Surrogate-model predictions

Formula; Theory; Remark; Interfacial work of separation [J m⁻²]
cubic V3Sn (100)/rhombohedral MgCN2 (01-12) interface; estimated r2SCAN+rVV10; this method failed a lab check: work of separation; 1.2
fcc Rh (110)/β′-NbRu (111) interface; estimated r2SCAN+rVV10; -; 6.1
tetragonal TiAlN2 (001) [rock salt (100)]/orthorhombic SrHfO3 (101) interface; estimated r2SCAN+rVV10; this method failed a lab check: work of separation; 2.9
cubic KBr (110)/cubic K2Pt (110) interface; estimated r2SCAN+rVV10; -; 0.4
α-MoGe2 (001)/trigonal SiTe2 (10-10) interface; estimated r2SCAN+rVV10; -; 1.9
cubic TiN (100)/cubic CsCl (100) interface; estimated r2SCAN+rVV10; this method failed a lab check: work of separation; 0.4
Heusler Co2FeSi (100)/bcc Li (100) interface; estimated r2SCAN+rVV10; -; 2.5
fluorite-type HgF2 (110)/cubic K2PtCl6 (110) interface; estimated r2SCAN+rVV10; -; 0.2